AgZn6Al17O32 (#111); ML-r2SCAN, quasi-harmonic to first order; average linear CTE at 300 K (r2SCAN): 5.3 ppm/K
Si5O(PO4)6 (R-3); ML-r2SCAN; average linear thermal expansion coefficient at 300 K: 4.1 ppm/K